Crystal, Symmetry, Case, Theory, Defect formation energy [eV]
orthorhombic Gd2Sc2Fe2MoO12, "Pnma, #62", "neutral missing O atom, O-rich", ML-DFT (r2SCAN), 3.76
trigonal NaBaTbCl6, "P-31c, #163", "neutral missing Na atom, Na-rich", ML-r2SCAN+rVV10, 5.94
tetragonal FeNi2Rh, "I4/mmm, #139", "neutral missing Ni atom, Ni-rich", ML-DFT (r2SCAN), 1.75
cubic SmScHgCa, "F-43m, #216", "neutral missing Ca atom, Ca-rich", ML-DFT (r2SCAN), 0.89
tetragonal lanthanum pyrosilicate (La2Si2O7), "I4/mmm, #139", "neutral missing Si atom, Si-rich", ML-DFT (r2SCAN), 12.53
monoclinic La4AgC, "C2/c, #15", "neutral missing C atom, C-rich", ML-DFT (r2SCAN), 0.89
La9Gd3InW6N19, P3m1, "neutral N vacancy, N-rich", ML-DFT (r2SCAN), 1.73
tetragonal ordered ZrFeRhGa0.5Al0.5, "P-4m2, #115", "neutral missing Ga atom, Ga-rich", ML-DFT (r2SCAN), 2.54
trigonal ordered K0.5Li1.5S, "P-3m1, #164", "neutral missing S atom, S-rich", ML-r2SCAN+rVV10, 5.18
monoclinic ordered LaAl1.5Ga4.5, "C2/c, #15", "neutral missing Ga atom, Ga-rich", ML-DFT (r2SCAN), 0.17
rhombohedral InGeSe, "R-3m, #166", "neutral missing Se atom, Se-rich", ML-r2SCAN+rVV10, 2.71
cubic HfNbMnFe, "F-43m, #216", "neutral missing Fe atom, Fe-rich", ML-DFT (r2SCAN), 1.69
orthorhombic Ca2VO3, "Immm, #71", "neutral missing O atom, O-rich", ML-r2SCAN+U, 6.85
orthorhombic HfNbHC2O8, "P2_12_12_1, #19", "neutral missing O atom, O-rich", ML-r2SCAN+rVV10, 4.30
Mo3C2, R-3m, "neutral C vacancy, C-rich", ML-DFT (r2SCAN), 0.26
orthorhombic HfBaS3, "Pnma, #62", "neutral missing Ba atom, Ba-rich", ML-r2SCAN+rVV10, 7.49